Neural-network predictions for real and hypothetical materials:

With ML-r2SCAN with HSE06 band edges, we obtain for GaN(0001) covered by Ta$_{2}$Co (remark: this method failed a lab check) a Φ$_{Bn}$ of 0.46 eV.
With ML-r²SCAN, we obtain for amorphous Ge48Al40Sr12 oxynitride with 26% N (remark: a learned potential made the glass) a formation energy per atom (ΔE$_{f}$) of -2.18 eV per atom.
With ML-r2SCAN+rVV10 with HSE06 band edges, we obtain for trigonal Ge$_{2}$Sb$_{2}$Te$_{5}$(0001) contacted by L12 CuAu$_{3}$(110) (remark: this method failed a lab check) a Φ$_{Bn}$ of 0.03 eV.
Calculations on MoPPb$_{2}$ (space group F$\bar{4}$3m, #216) with ML-r2SCAN+rVV10, quasi-harmonic to first order yield a r2SCAN-calculated average linear thermal expansivity at T = 300 K of 13.4 10⁻⁶/K.